Q: What does ML-r2SCAN with HSE06 band edges give for Li on Zn's site in BaSrZn2O2Se2 [P3m1] (remark: further charges may be stable)?
A: The transition level above valence band (0/-1) is 0.60 eV.

Task: estimate the ML-DD-RSH-CAM result for Ir(Y) in orthorhombic ScYO3 [Ibca, no. 73] (remark: further charges may be stable).
Answer: transition level above valence band (0/-1) 4.73 eV

Q: What does ML-HSE06 give for C(P) in tetragonal ordered Ga0.5Al0.5P [P-4m2, no. 115] (remark: further charges may be stable)?
A: The transition level above valence band (0/-1) is 0.05 eV.

Q: What does ML-HSE06 give for N on O's site in LaSiBO5 [P31] (remark: further charges may be stable)?
A: The transition level above valence band (0/-1) is 1.93 eV.

Q: What does ML-r2SCAN+rVV10 with HSE06 band edges give for Li(Zn) in tetragonal ordered Mg0.25Hg0.25Zn0.5Se [I-42m, no. 121] (remark: further charges may be stable)?
A: The transition level above valence band (0/-1) is 0.16 eV.

Q: What does ML-HSE06 give for N(Se) in monoclinic SnAl4Se7 [Pc, no. 7] (remark: further charges may be stable)?
A: The transition level above valence band (0/-1) is 0.55 eV.

Task: estimate the ML-r2SCAN+rVV10 with HSE06 band edges result for P(S) in orthorhombic SnAu8S6 [Pna21, no. 33] (remark: further charges may be stable).
Answer: transition level above valence band (0/-1) 0.47 eV

Q: What does ML-r2SCAN with HSE06 band edges give for Al(Zr) in monoclinic Zr3O3N2 [Cm, no. 8] (remark: further charges may be stable)?
A: The transition level above valence band (0/-1) is 0.48 eV.

Q: What does ML-r2SCAN+rVV10 with HSE06 band edges give for S(i) in triclinic Cu3In3Sb2S8 [P-1, no. 2] (remark: further charges may be stable)?
A: The transition level above valence band (0/-1) is 0.98 eV.

Q: What does ML-r2SCAN+rVV10 with HSE06 band edges give for Fe(Sr) in tetragonal VSr3Sb3 [P-4m2, no. 115] (remark: further charges may be stable)?
A: The transition level above valence band (0/-1) is 0.78 eV.

Task: estimate the ML-r2SCAN+rVV10 with HSE06 band edges result for Au vacancy in BaAuGaSe3 [P4/mcc] (remark: further charges may be stable).
Answer: transition level above valence band (0/-1) 0.14 eV

Q: What does ML-r2SCAN with HSE06 band edges give for As(S) in rhombohedral Al4HgAs4S [R3m, no. 160] (remark: further charges may be stable)?
A: The transition level above valence band (0/-1) is 0.54 eV.

Task: estimate the ML-r2SCAN with HSE06 band edges result for Cl(Te) in rhombohedral Y6TeO12 [R-3, no. 148] (remark: further charges may be stable).
Answer: transition level above valence band (0/-1) 1.87 eV

Task: estimate the ML-r2SCAN with HSE06 band edges result for Si(Sb) in orthorhombic AgCaSb [Pnma, no. 62] (remark: further charges may be stable).
Answer: transition level above valence band (0/-1) 0.00 eV

Q: What does ML-r2SCAN with HSE06 band edges give for interstitial H in Cu3NbSe2S2 [Cmm2] (remark: further charges may be stable)?
A: The transition level above valence band (0/-1) is 1.68 eV.

Q: What does ML-r2SCAN+rVV10 with HSE06 band edges give for K(Ba) in hexagonal ordered Ba1.5Sr1.5SbN [P63/mmc, no. 194] (remark: further charges may be stable)?
A: The transition level above valence band (0/-1) is 0.00 eV.